Estimated by a model fitted to DFT

Compound & Theory & Remark & Work of separation W$_{sep}$ [J m-2] \\
\hline
Nb$_{21}$S$_8$(100)/WSi$_2$(001) interface & ML-estimated r2SCAN+rVV10 & - & 4 \\
F-43m LiAlSi(110) on Fd-3m Ca2Ta2O7(110) & ML-estimated r2SCAN+rVV10 & - & 0.7 \\
Au(111)/A15 W(110) interface & ML-estimated r2SCAN+rVV10 & - & 4 \\
BaMoO$_3$(110)/Zr$_5$Ge$_3$(10-10) interface & ML-estimated r2SCAN+rVV10 & - & 2.7 \\
SrMg$_2$Sb$_2$(0001)/SrZn$_2$As$_2$(0001) interface & ML-estimated r2SCAN+rVV10 & - & 0.9 \\
SnO2-terminated BaSnO$_3$(001) with a Ni(111) overlayer & ML-estimated r2SCAN+rVV10 & this method failed a lab check: a work of adhesion's change between two substrates & 2 \\
Ti(0001)/NiO(100) interface & ML-estimated r2SCAN+rVV10 & this method failed a lab check: work of separation & 2.4 \\
Ir$_4$Si$_5$(001)/Ti$_2$O(01-11) interface & ML-estimated r2SCAN+rVV10 & - & 3.5 \\
Cu(110)/SrSn(001) interface & ML-estimated r2SCAN+rVV10 & - & 1.8 \\
Sr$_3$P$_2$O$_8$(0001)/AgI(111)B interface & ML-estimated r2SCAN+rVV10 & - & 0.3 \\
NbRh$_3$(111)/ZrIr$_3$(100) interface & ML-estimated r2SCAN+rVV10 & - & 5.2 \\
CuBr(110)/La$_2$Hf$_2$O$_7$(110) interface & ML-estimated r2SCAN+rVV10 & - & 0.5 \\
LaZn(110)/NiAl(110) interface & ML-estimated r2SCAN+rVV10 & - & 2.3 \\
CuAl(10-1)/MgCN$_2$(01-12) interface & ML-estimated r2SCAN+rVV10 & this method failed a lab check: work of separation & 0.8 \\
Mo$_3$Al$_2$C(110)/CuS$_2$(110) interface & ML-estimated r2SCAN+rVV10 & - & 3.1 \\
YB$_2$(10-11)/rhombohedral Al$_2$O$_3$(0001) interface & ML-estimated r2SCAN+rVV10 & this method failed a lab check: work of separation & 1.9 \\
Co$_2$MnGa(110)/LaPt$_2$(111) interface & ML-estimated r2SCAN+rVV10 & - & 3 \\
Pm-3m TiRe(111) on Pnnm Bi2O2S(110) & ML-estimated r2SCAN+rVV10 & this method failed a lab check: work of separation & 2.8 \\
VC(001) with a Be(0001) overlayer & ML-estimated r2SCAN+rVV10 & this method has passed no lab check, and failed one on pairs that react & 2.6 \\
Hf$_2$Ge(112)/Ti$_6$O(10-10) interface & ML-estimated r2SCAN+rVV10 & - & 4.3 \\